{"formula": "a-Sr0.6Ta0.4Te1.6/Si", "xc": "ML-r2SCAN with hybrid band edges", "remark": "a learned potential made the glass; this method failed a lab check", "conduction band offset (insulator relative to the semiconductor) [eV]": 1.10}
{"formula": "amorphous Al63S37 oxynitride with 32% N", "xc": "an ML model of a learned potential", "density [g/cc]": 3.11}
{"formula": "O11Sb2Si2Sn", "sg": "P-6m2", "xc": "ML-r2SCAN meta-GGA", "bulk modulus [GPa]": 148}
{"formula": "AlSbSe3 (001) surface", "sg": "P2_1/m", "case": "from the bulk band edges", "xc": "ML-HSE06 hybrid DFT", "ionization energy [eV]": 5.49}
{"formula": "YMo–a-HfO2 interface", "xc": "ML-r2SCAN meta-GGA", "remark": "a learned potential made the glass", "unrelaxed W_sep [J/m^2]": 3.34}
{"formula": "single-layer WSe2 contacted by Cu(110)", "xc": "ML-r2SCAN+rVV10", "unrelaxed work of adhesion [J/m^2]": 0.89}
{"formula": "NaTaO3", "sg": "P4/mbm", "case": "(100) surface", "xc": "ML-r2SCAN+rVV10", "ionization energy [eV]": 6.57}
{"formula": "hexagonal WC(11-20) on top of tetragonal InGaSb2(112) [zincblende (110)]", "xc": "ML-r2SCAN+rVV10 with HSE06 band edges", "remark": "this method failed a lab check", "Ec − EF at the interface [eV]": -0.03}
{"formula": "single-layer ZrSe2 contacted by Cd(10-10)", "xc": "ML-r2SCAN+rVV10", "unrelaxed work of adhesion [J/m^2]": 0.50}
{"formula": "Ba0.5Sr0.5Sn0.5Ge0.5O3–Ba0.5Sr0.5TiO3 heterointerface (substrate: Ba0.5Sr0.5TiO3(001))", "xc": "an ML model of a dielectric-dependent hybrid + SOC", "remark": "this method failed a lab check", "conduction band offset Ec(second layer) − Ec(first layer) [eV]": 1.10}
{"formula": "AgLuS2", "sg": "R-3m", "xc": "ML-HSE06 hybrid DFT", "estimated band gap [eV]": 2.97}
{"formula": "B2MgO6Po (0001) surface", "sg": "R-3", "xc": "an ML model of the study of adsorption in HSE06+D4 (starting from r2SCAN's structures)", "ΔE_ads of F (HSE06-D4) [eV]": 1.55}
{"formula": "MoNb (021) surface", "sg": "Cmmm", "xc": "ML-r2SCAN meta-GGA", "specific surface energy [J/m^2]": 2.99}
{"formula": "BFO", "sg": "P4/nmm", "case": "neutral V_F center, under fluorine-rich conditions", "xc": "ML-r2SCAN meta-GGA", "E_f [eV]": 6.80}
{"formula": "GeO3Pt", "sg": "C2/m", "xc": "ML-r2SCAN+rVV10", "ΔEf [eV per atom]": -1.19}
{"formula": "amorphous SiO2/HfO2 stack with an oxide layer whose cations are 50% barium and 50% tungsten at a combined areal density of 3.6×10¹⁴ cm⁻²", "xc": "ML-r2SCAN meta-GGA", "remark": "a learned potential made the glass; this method failed a lab check; the HfO2 is largely crystalline", "ΔVth [V]": -0.815}
{"formula": "O2Se (210) surface", "sg": "P4_2/mnm", "xc": "an ML model of the study of adsorption in HSE06+D4 (starting from r2SCAN's structures)", "ΔE_ads of Cl (HSE06-D4) [eV]": 0.82}
{"formula": "a-Si0.55La0.38Ti0.07O1.551N0.172", "xc": "an ML model of a learned potential", "density [g/cc]": 4.18}
{"formula": "Ca2HgS4Sn", "sg": "I-4", "xc": "ML-r2SCAN meta-GGA", "remark": "without LO-TO splitting", "maximum zone-center phonon frequency (no LO-TO splitting) [1/cm]": 300}
{"formula": "amorphous Al57Ti31Si12 oxide", "xc": "ML-r2SCAN meta-GGA", "remark": "a learned potential made the glass", "estimated band gap (tail states included) [eV]": 3.11}
{"formula": "a-Sr0.6Hf0.4O1.4/Si3Ge", "xc": "ML-r2SCAN with hybrid band edges", "remark": "a learned potential made the glass; this method failed a lab check", "conduction band offset (insulator relative to the semiconductor) [eV]": 1.66}
{"formula": "CuTe", "sg": "P6_3/mmc", "xc": "ML-r2SCAN+D4", "shear modulus μ [GPa]": 17.7}
{"formula": "GaTa2Y", "sg": "Cmcm", "xc": "ML-r2SCAN meta-GGA", "shear modulus μ [GPa]": 46.2}
{"formula": "KO2", "sg": "I41/a", "case": "interstitial H, in the growth that favours it most", "xc": "ML-r2SCAN with HSE06 band edges", "remark": "further charges may be stable", "formation energy ΔEf with the Fermi level at the center of the bandgap [eV]": 0.93}